# Surrogate-model predictions for known or invented materials

crystal	symmetry	functional	surface energy [J/m²]
(100)-oriented tetragonal Cu2 Ga1 S4 Sc1 surface	I-4	ML-r2SCAN+rVV10	0.83
(100)-oriented tetragonal Si2 Ti3 surface	P4/mbm	ML-r2SCAN	2.31